Neural-network predictions for real and hypothetical materials (not calculations).

Within ML-r2SCAN, the ZrBi/Si (001) interface, with H segregation is found to have an interface energy of 0.46 J/m². monolayer PtSe2 contacted by Au (111) was studied in ML-r²SCAN+rVV10, where its unrelaxed work of separation equals 0.80 J/m². Within ML-r²SCAN+rVV10, monoclinic NbAs2 (001) deposited on rhombohedral Bi2Te2S (0001) (remark: this method failed a lab check) is found to have a work of separation of 1.15 J/m². Within ML-RPBE, the (112) surface of CaZnTe2 (space group P-4m2) is found to have an adsorption energy of OOH by RPBE of 3.59 eV. Within ML-r²SCAN+rVV10, GaBAs2 (space group P-4m2) (temperature: 300) is found to have a mean lattice thermal conductivity with one isotope of each element at 300 K by the Boltzmann equation in r2SCAN of 73 W/(m K). Within ML-r²SCAN+U+rVV10 and PBEsol+U, K3Rb9Mn2Cl16 (space group Fm-3m) is found to have a static permittivity of 5.61. Within ML-r2SCAN, the (001) surface of Nb4Sn3O10 (space group Cm) is found to have a surface energy of 0.25 J/m². An isolated Pd solute atom in fcc platinum was studied in ML-r2SCAN, where its heat of solution from its element equals -0.21 eV. Antimony incorporated on the selenium sublattice in CaMnHf2Se6 (space group P2_12_12_1) was studied in ML-r²SCAN with HSE06 band edges (remark: further charges may be stable), where its transition level above valence band (0/-1) equals 0.65 eV. Within ML-r2SCAN, Ta6Mn5V3Ru4 (space group Fm-3m) is found to have an energy of formation of -0.25 eV per atom. Ca23Y3Te3Se24 (space group I4/mmm) was studied in ML-r²SCAN+rVV10, where its shear modulus equals 37.1 GPa. SnInZrTe3 (space group Cmcm) was studied in ML-r²SCAN+rVV10, where its plasma frequency equals 2.40 eV. Within ML-r2SCAN, Mn4AlFe7O4 (space group Cmcm) is found to have a bulk modulus of 144 GPa. Within ML-r²SCAN+U, Ca5V2Sc2O12 (space group C2) is found to have a shear modulus of 73 GPa. Within ML-r2SCAN, the GeZn16Ti7O32 (021) surface (space group C2/m) is found to have a surface energy of 1.13 J/m². Ho3ScS6 (space group P2_1/m) was studied in ML-r2SCAN, where its electronic permittivity by r2SCAN equals 6.78. Ge19Se78Sn3 glass was studied in ML-r²SCAN with HSE06's shift (remark: a learned potential made the glass; this method failed a lab check), where its estimated Tauc gap equals 1.64 eV. Cs2LiTaTe4 (space group Fddd) was studied in ML-G0W0 with spin-orbit coupling, where its estimated band gap equals 2.67 eV. Pmc21 AlGaN2(100) [wurtzite (11-20)] on Pmmn CrSBr(001) was studied in ML-r²SCAN+rVV10 (remark: this method failed a lab check), where its work of separation equals 0.29 J/m². Within ML-r²SCAN+rVV10, SiO2-BaO-B2O3 glass (35.8 mol% BaO and 11.7 mol% B2O3, balance SiO2) (remark: a learned potential made the glass) is found to have a Young's modulus of 47.5 GPa. largely disordered PbSc on amorphous Al2O3 was studied in ML-r2SCAN (remark: a learned potential made the glass; this method failed a lab check), where its effective work function equals 3.46 eV. Al0.54Si0.46OxNy glass (N/(N+O) = 0.75) was studied in ML-r²SCAN with HSE06's shift (remark: a learned potential made the glass; this method failed a lab check), where its estimated Tauc gap equals 4.56 eV. the Pr6ZnGa (132) surface (space group Pmm2) was studied in ML-RPBE, where its adsorption energy of CO by RPBE equals -1.92 eV. Within ML-r²SCAN+rVV10, NaCaRhF6 (space group P-31c) is found to have a mean electron mass of 23.4 electron masses. Within an ML model of a learned potential, Se91Si9 glass is found to have a density of 3.81 g/cm³. amorphous Ta70Ba17Bi13 oxide was studied in ML-r²SCAN with HSE06's shift (remark: a learned potential made the glass; this method failed a lab check), where its estimated Tauc gap equals 4.51 eV. Within ML-HSE06, nickel incorporated on the calcium sublattice in CaMgGe (space group Pnma) (remark: further charges may be stable) is found to have a transition level above valence band (0/-1) of 0.02 eV. Within ML-r2SCAN, Ta3Ca on amorphous SiO2 (remark: a learned potential made the glass; this method failed a lab check) is found to have an effective work function of 3.02 eV. Within ML-r²SCAN+U, MgAl2VO6 (space group Pba2) is found to have a shear modulus of 110 GPa. Within ML-r2SCAN, Ba2MgZnCdAs4 (space group Pc) is found to have a bulk modulus of 48.4 GPa. SrW4S8 (space group P2_1/m) was studied in ML-r2SCAN, where its energy of formation equals -1.08 eV per atom. Within ML-r2SCAN, Pt3Te4 on BP(001) is found to have an interface energy of 0.70 J/m².